a-SiO₂/a-HfO₂ (oxide layer: 75% Gd + 25% Rb) | ML-r2SCAN meta-GGA (remark: a learned potential made the glass; this method failed a lab check; the HfO2 is largely crystalline) | threshold shift: -0.857 V
tetragonal BaGd₅Mn₄N₉ (I4/mmm, tetragonal), Ba_Gd + Gd_Ba antisite pair, charge: 0 | ML-r2SCAN meta-GGA | energy to exchange two nearby atoms: 2.05 eV
tetragonal Tl₂MgCuCl₆ (I4/mmm, tetragonal) | ML-r2SCAN+U | mean electron effective mass: 4.9 electron masses
monoclinic Ba₂Cr₃O₉(001) surface (P2₁, monoclinic), from the bulk band edges | ML-r2SCAN meta-GGA | ionization potential: 5.35 eV
orthorhombic PS₂Br (Pnma, orthorhombic) | ML-r2SCAN+rVV10 | mean electron effective mass: 1.44 electron masses
orthorhombic MgP₈N₁₄ (Cmcm, orthorhombic), substitutional I on the P site (I_P) | ML-r2SCAN with HSE06 band edges (remark: further charges may be stable) | transition level above valence band (0/-1): 2.93 eV
K4Ti12Sb9I3O4 (P-6m2) | ML-r2SCAN meta-GGA | bulk modulus: 38.7 GPa
monoclinic YGa₃O₆ (C2/m, monoclinic), temperature: 300 | ML-r2SCAN meta-GGA | mean lattice thermal conductivity with one isotope of each element at 300 K by the Boltzmann equation in r2SCAN: 11.1 W/(m K)
amorphous Al₀.₉Si₀.₁O₀.₂₆N₀.₈₆ | ML-r2SCAN+rVV10 (remark: a learned potential made the glass) | formation energy: -1.73 eV/atom
1L-GeS contacted by PdBi₂ | ML-r2SCAN+rVV10 | unrelaxed work of separation: 0.40 J/m²
tetragonal Y₃Cd₆Bi₁₀Pd₅(114) surface (I4/mmm, tetragonal) | ML-DFT-LDA | surface energy: 0.71 J/m²
orthorhombic GeH₂₅C₃₂Se₂N₅(100) surface (Fdd2, orthorhombic) | ML-r2SCAN+rVV10 | ionization potential: 5.04 eV
Cu(001) on an In₂O₃(110) (bixbyite type) substrate | ML-r2SCAN+rVV10 with HSE06 band edges | electron barrier: -0.06 eV
monoclinic rubidium tetrabromozincate (Rb₂ZnBr₄) (P2₁/m, monoclinic), (101) surface plane | ML-r2SCAN meta-GGA | surface energy: 0.11 J/m²
orthorhombic BaSrMg₂Te₄ (P2₁2₁2, orthorhombic) | ML-r2SCANh | electronic permittivity: 5.86
1L-PdSe₂ contacted by Zn(101̄0) | ML-r2SCAN+rVV10 | unrelaxed work of separation: 0.54 J/m²
rhombohedral aluminum tribromide (AlBr₃) (R3̄, rhombohedral) | ML-r2SCAN and r2SCAN+rVV10 | static dielectric constant: 6.14
rhombohedral TlLi₂VCl₆ (R3̄, rhombohedral) | ML-r2SCAN+U+rVV10 | hole mass: 3.14 m_e
TiN(001) on ZrO2(−111) (baddeleyite structure) | ML-r2SCAN+rVV10 with HSE06 band edges | electron barrier: 0.95 eV
crystalline Zr₃AlC₄/a-HfO₂ interface, with 7 O/nm² at the interface | ML-r2SCAN meta-GGA (remark: a learned potential made the glass) | unrelaxed work of separation: 2.60 J/m²
monoclinic SrGaSb₃ (Cc, monoclinic) | ML-r2SCAN+rVV10 | hole mass: 0.48 m_e
trigonal Mg₅Al₁₆Fe₄ (P3̄1m, trigonal) | ML-r2SCAN meta-GGA | plasma frequency: 2.70 eV
rhombohedral NaNiP₃O₉ (R3, rhombohedral) | ML-r2SCAN+U | mean electron effective mass: 32 electron masses
Ta2BN (Cmcm), neutral N vacancy, N-rich | ML-r2SCAN meta-GGA | formation energy: 2.50 eV